ML-hybrid DFT (HSE06) predicts that the (100) surface of Ga2SeS2 in I41md (from the bulk band edges) has an ionization potential of 6.44 eV.
ML-DFT (r2SCAN) gives a (001)-oriented surface of NdMnSbO in P21, monoclinic (from the bulk band edges) (remark: 4f levels left out) an ionization potential of 4.48 eV.
ML-hybrid DFT (HSE06) gives the (2-1-12) surface of BaMnIrO6 in P312 (from the bulk band edges) an ionization potential of 6.56 eV.
ML-DFT (r2SCAN) predicts that a (02-3)-oriented surface of C14H13N3 in P-1, triclinic (from the bulk band edges) has an ionization potential of 5.26 eV.
ML-DFT (r2SCAN) predicts that a (111)-oriented surface of Sr2MnTiO6 in Pm-3m, cubic (from the bulk band edges) has an ionization potential of 4.82 eV.
ML-DFT (r2SCAN) predicts that a (210)-oriented surface of Ta2WO8 in C2, monoclinic (from the bulk band edges) has an ionization potential of 8.10 eV.
ML-hybrid DFT (HSE06) gives a (110)-oriented surface of AlGe in Pnnm, orthorhombic (from the bulk band edges) an ionization potential of 4.97 eV.
ML-hybrid DFT (HSE06) gives a (01-12)-oriented surface of PbLa2O4 in R-3m, rhombohedral (from the bulk band edges) an ionization potential of 4.82 eV.
ML-hybrid DFT (HSE06) gives a (001)-oriented surface of Rb2ZnH4 in Pnma, orthorhombic (from the bulk band edges) an ionization potential of 4.83 eV.
ML-hybrid DFT (HSE06) gives a (110)-oriented surface of K4OCl2 in I4/mmm, tetragonal (from the bulk band edges) an ionization potential of 2.58 eV.
ML-r2SCAN+rVV10 predicts that the (1-21) surface of C14H11N3S2 in P-1 (from the bulk band edges) has an ionization potential of 5.39 eV.
ML-hybrid DFT (HSE06) predicts that a (10-11)-oriented surface of Sb2TeSe2 in R-3m, rhombohedral (from the bulk band edges) has an ionization potential of 5.06 eV.